{"compound": "KZnF3(110) on top of YPtSb(110)", "method": "ML-r2SCAN+rVV10 with HSE06 band edges", "barrier height for holes going from KZnF3 to YPtSb [eV]": -5.07}
{"compound": "Cu2S(100) on top of ZnSnP2(110)", "method": "ML-r2SCAN+rVV10 with HSE06 band edges", "barrier height for holes going from Cu2S to ZnSnP2 [eV]": -0.07}
{"compound": "C2/c Y2MoO6(100) on F-43m AlSb(110)", "method": "ML-r2SCAN+rVV10 with HSE06 band edges", "barrier height for holes going from Y2MoO6 to AlSb [eV]": -2.66}
{"compound": "MoSe2(0001) on top of InP(111)A, coincidence cell 2", "method": "ML-r2SCAN+rVV10 with HSE06 band edges", "barrier height for holes going from MoSe2 to InP [eV]": -0.53}
{"compound": "I4mm BaSrTi2O6(100) [perovskite (110)] on Imma MgB7(010)", "method": "ML-r2SCAN+rVV10 with HSE06 band edges", "barrier height for holes going from BaSrTi2O6 to MgB7 [eV]": -2.61}
{"compound": "hexagonal CdS(10-10) on top of hexagonal MoTe2(0001), coincidence cell 2", "method": "ML-r2SCAN+rVV10 with HSE06 band edges", "barrier height for holes going from CdS to MoTe2 [eV]": -1.11}
{"compound": "AgI(100) on top of PbBrF(001)", "method": "ML-r2SCAN+rVV10 with HSE06 band edges", "barrier height for holes going from AgI to PbBrF [eV]": 1.98}
{"compound": "MgCN2(11-20) on top of TiO2(100) [P42/mnm]", "method": "ML-r2SCAN+rVV10 with HSE06 band edges", "barrier height for holes going from MgCN2 to TiO2 [eV]": 1.20}
{"compound": "Ge4As2Te7(0001) on top of CdCN2(01-12)", "method": "ML-r2SCAN+rVV10 with HSE06 band edges", "barrier height for holes going from Ge4As2Te7 to CdCN2 [eV]": 0.98}
{"compound": "Fm-3m Na2S(111) on R-3m RbDyS2(0001)", "method": "ML-r2SCAN+rVV10 with HSE06 band edges", "remark": "4f levels left out", "barrier height for holes going from Na2S to RbDyS2 [eV]": -0.27}
{"compound": "MgV2O6(001) on top of BaBr2(100)", "method": "ML-r2SCAN+rVV10 with HSE06 band edges", "barrier height for holes going from MgV2O6 to BaBr2 [eV]": -0.73}
{"compound": "CuCl(110) on top of GaSb(110)", "method": "ML-r2SCAN+rVV10 with HSE06 band edges", "barrier height for holes going from CuCl to GaSb [eV]": -1.07}
{"compound": "ZrGeTe4(010) on top of AuI(001)", "method": "ML-r2SCAN+rVV10 with HSE06 band edges", "barrier height for holes going from ZrGeTe4 to AuI [eV]": 0.59}
{"compound": "Ca2SiO4(100) on top of BaSnO3(100)", "method": "ML-r2SCAN+rVV10 with HSE06 band edges", "barrier height for holes going from Ca2SiO4 to BaSnO3 [eV]": -0.27}
{"compound": "Pm-3m CsAu(110) on I4/mmm Ba2ZrO4(001)", "method": "ML-r2SCAN+rVV10 with HSE06 band edges", "barrier height for holes going from CsAu to Ba2ZrO4 [eV]": 1.55}
{"compound": "P3221 SiO2(10-10) on R-3m Bi2Se3(0001)", "method": "ML-r2SCAN+rVV10 with HSE06 band edges", "barrier height for holes going from SiO2 to Bi2Se3 [eV]": -3.34}
{"compound": "SnO2(101) on top of orthorhombic BaTiO3(100)", "method": "ML-r2SCAN+rVV10 with HSE06 band edges", "barrier height for holes going from SnO2 to BaTiO3 [eV]": -0.34}
{"compound": "I-42d CuBSe2(101) on F-43m AgI(111)B", "method": "ML-r2SCAN+rVV10 with HSE06 band edges", "barrier height for holes going from CuBSe2 to AgI [eV]": 0.71}
{"compound": "hexagonal BN(0001) on top of Si3Ge(112) [diamond structure (110)]", "method": "ML-r2SCAN+rVV10 with HSE06 band edges", "barrier height for holes going from BN to Si3Ge [eV]": -1.75}
{"compound": "Fdd2 Sr3As4(010) on P63/mmc MoTe2(0001)", "method": "ML-r2SCAN+rVV10 with HSE06 band edges", "barrier height for holes going from Sr3As4 to MoTe2 [eV]": 0.60}
{"compound": "BaF2(110) on top of cubic ZnS(110)", "method": "ML-r2SCAN+rVV10 with HSE06 band edges", "barrier height for holes going from BaF2 to ZnS [eV]": -3.80}
{"compound": "SiC(110) [F-43m] on top of LiTa3O8(110)", "method": "ML-r2SCAN+rVV10 with HSE06 band edges", "barrier height for holes going from SiC to LiTa3O8 [eV]": 2.60}
{"compound": "Cmc21 Rb2Se3(010) on Pnma YAlO3(001)", "method": "ML-r2SCAN+rVV10 with HSE06 band edges", "barrier height for holes going from Rb2Se3 to YAlO3 [eV]": 1.93}
{"compound": "Sb2Te2Se(0001) on top of Si(110), coincidence cell 2", "method": "ML-r2SCAN+rVV10 with HSE06 band edges", "barrier height for holes going from Sb2Te2Se to Si [eV]": 0.34}
{"compound": "YNiBi(100) on top of Ca4P2O(001), coincidence cell 2", "method": "ML-r2SCAN+rVV10 with HSE06 band edges", "barrier height for holes going from YNiBi to Ca4P2O [eV]": 1.71}
{"compound": "Fm-3m GeTe(110) on P4/nmm WO3(001)", "method": "ML-r2SCAN+rVV10 with HSE06 band edges", "barrier height for holes going from GeTe to WO3 [eV]": 2.40}
{"compound": "BaTe(100) on top of Cu2O(110), coincidence cell 2", "method": "ML-r2SCAN+rVV10 with HSE06 band edges", "barrier height for holes going from BaTe to Cu2O [eV]": 0.04}
{"compound": "BaHfN2(001) on top of CuInS2(110)", "method": "ML-r2SCAN+rVV10 with HSE06 band edges", "barrier height for holes going from BaHfN2 to CuInS2 [eV]": 0.42}
{"compound": "La3TaO7(100) on top of KAs(001)", "method": "ML-r2SCAN+rVV10 with HSE06 band edges", "barrier height for holes going from La3TaO7 to KAs [eV]": -2.64}
{"compound": "PrOBr(001) on top of BaPdS2(110)", "method": "ML-r2SCAN+rVV10 with HSE06 band edges", "remark": "4f levels left out", "barrier height for holes going from PrOBr to BaPdS2 [eV]": -3.44}
{"compound": "Ba2NF(0001) on top of SrS(100)", "method": "ML-r2SCAN+rVV10 with HSE06 band edges", "barrier height for holes going from Ba2NF to SrS [eV]": 1.85}
{"compound": "Fm-3m CeO2(110) on P63/mmc YCuO2(10-10)", "method": "ML-r2SCAN+rVV10 with HSE06 band edges", "barrier height for holes going from CeO2 to YCuO2 [eV]": -1.59}